Approximate values from a learned model for real and hypothetical materials.

When Si₇GeBr₁₆O₈ (space group P-1) is calculated with ML-r2SCAN+U+rVV10, the shear modulus is 5.4 GPa.
We ran ML-r2SCAN+rVV10 on Rh (001) on top of C-terminated MoC (0001) (remark: this method failed a lab check) and found that its ideal work of separation (W_sep) is 6.28 J/m^2.
When a solid solution of palladium in ruthenium at a temperature of 600 K is calculated with ML-DFT-r2SCAN, the GB segregation free energy is -0.38 eV.
When YIn₃SiNiIr₉ (space group Amm2) is calculated with ML-DFT-r2SCAN, the plasma energy ħω_p is 2.82 eV.
When LiAlB₄C₄ (space group C2/m) is calculated with ML-r2SCAN+rVV10, the E_f is -0.18 eV per atom.
When amorphous Sc75S25 oxide is calculated with ML-DFT-r2SCAN (remark: a learned potential made the glass), the predicted energy gap including band tails is 4.01 eV.
We ran ML-r2SCAN+rVV10 on Sc₂O₂S (0001) covered by Ba₂SnO₄ (001) (remark: this method failed a lab check) and found that its separation work is 0.65 J/m^2.
When a (1 3 1)-oriented surface of PaCo₅H₂ (protactinium cobalt hydride) (space group Cmmm) is calculated with ML-DFT-r2SCAN, the meta-GGA (r2SCAN) adsorption energy for *N is -1.40 eV.